Rough figures, taken from calculations and perturbed at random

crystal; space group; case; theory; binding energy at E_F = mid-gap [eV]
InGaZnO4; P2/m; Mg in place of one Zn atom next to Sn replacing an In atom, an ordered alloy; approximate HSE06; 0.01